Task: estimate the ML-r2SCAN+rVV10 with HSE06 band edges result for Ir(111) on SrMoO4(001) (scheelite structure).
Answer: electron barrier 1.37 eV